Machine-learning estimates, not calculations

According to estimated r2SCAN+rVV10, ZrSi2(021) (Cmcm) deposited on ZrGe2(010) (Cmcm) has a work of separation W_sep of 2.35 J m-2.
At the estimated r2SCAN+rVV10 level, NiSb2(101) (Pnnm) deposited on AgLaOS(001) (P4/nmm) (remark: this method failed a lab check: work of separation) shows a work of separation W_sep of 1.24 J m-2.
According to estimated r2SCAN+rVV10, the Au(001)/HfSi(111) interface (remark: this method has passed no lab check, and failed one on pairs that react) has a work of separation W_sep of 2.95 J m-2.
According to estimated r2SCAN+rVV10, Pt(110) (Fm-3m) deposited on LaSeF(10-10) (P63/mmc) (remark: this method failed a lab check: work of separation) has a work of separation W_sep of 0.96 J m-2.
At the estimated r2SCAN+rVV10 level, Fd-3m YRh2(111) on P-3m1 Pr2O2Se(0001) (remark: this method failed a lab check: work of separation) shows a work of separation W_sep of 1.74 J m-2.
According to estimated r2SCAN+rVV10, Ba2In2O5(100) (Ima2) deposited on GeS(100) (Pnma) has a work of separation W_sep of 1.09 J m-2.
At the estimated r2SCAN+rVV10 level, NbIr3(100) (Pm-3m) deposited on YCu5(10-10) (P6/mmm) shows a work of separation W_sep of 4.35 J m-2.
According to estimated r2SCAN+rVV10, Ni5Ge3(100) (C2) deposited on ErAuSn(110) (F-43m) (remark: this method failed a lab check: work of separation) has a work of separation W_sep of 2.82 J m-2.
At the estimated r2SCAN+rVV10 level, HoTe(100) (Fm-3m) deposited on Y2BiO2(001) (I4/mmm) shows a work of separation W_sep of 1.41 J m-2.
At the estimated r2SCAN+rVV10 level, R-3m PtCoO2(0001) on I4/mcm Ta2Si(112) shows a work of separation W_sep of 6.65 J m-2.
At the estimated r2SCAN+rVV10 level, C2/m AlNbO4(001) on R-3m RbNdO2(0001) shows a work of separation W_sep of 0.48 J m-2.
According to estimated r2SCAN+rVV10, CoAl(110) on Ni2Si(101) (Co2Si structure) (remark: this method has passed no lab check, and failed one on pairs that react) has a work of separation W_sep of 3.68 J m-2.
At the estimated r2SCAN+rVV10 level, Pbcn Mo2C(101) on P42/mnm MnO2(110) (remark: this method failed a lab check: work of separation) shows a work of separation W_sep of 2.65 J m-2.
At the estimated r2SCAN+rVV10 level, Fm-3m ThGe(100) on Pnma MoO3(100) (remark: this method failed a lab check: work of separation) shows a work of separation W_sep of 1.46 J m-2.
At the estimated r2SCAN+rVV10 level, Co2FeAl(110) (Fm-3m) deposited on Tc(10-11) (P63/mmc) shows a work of separation W_sep of 5.21 J m-2.
At the estimated r2SCAN+rVV10 level, P21/c MoO2(100) on I4/mmm Pt2Si(101) shows a work of separation W_sep of 1.11 J m-2.
According to estimated r2SCAN+rVV10, MgB2(10-10) (P6/mmm) deposited on HoTl(111) (Pm-3m) has a work of separation W_sep of 2.98 J m-2.
At the estimated r2SCAN+rVV10 level, YAlO3(100) (Pnma) deposited on HfO2(100) (P42/nmc) shows a work of separation W_sep of 2.39 J m-2.
According to estimated r2SCAN+rVV10, ScRh3(110) (Pm-3m) deposited on ZnP2(001) (P43212) (remark: this method failed a lab check: work of separation) has a work of separation W_sep of 2.91 J m-2.
According to estimated r2SCAN+rVV10, Ti3Se4(10-10) (P63/m) deposited on LaRh(010) (Cmcm) has a work of separation W_sep of 1.24 J m-2.
According to estimated r2SCAN+rVV10, YPt2(110) (Fd-3m) deposited on Ti3AlC2(0001) (P63/mmc) has a work of separation W_sep of 4.3 J m-2.
At the estimated r2SCAN+rVV10 level, NdTe(100) (Fm-3m) deposited on Nb2B3(010) (Cmcm) shows a work of separation W_sep of 2.15 J m-2.
At the estimated r2SCAN+rVV10 level, I4/mmm ZrAl3(001) on P63/mmc Hf(10-11) shows a work of separation W_sep of 3.85 J m-2.
According to estimated r2SCAN+rVV10, LiZn(111) (Fd-3m) deposited on PbTiO3(100) (P4mm) (remark: this method failed a lab check: work of separation) has a work of separation W_sep of 1.61 J m-2.